amorphous 65.8SiO2–22.1Y2O3–12.1Ta2O5 (mol%) / ML-r²SCAN (remark: a learned potential made the glass) / formation energy E_f: -3.21 eV atom⁻¹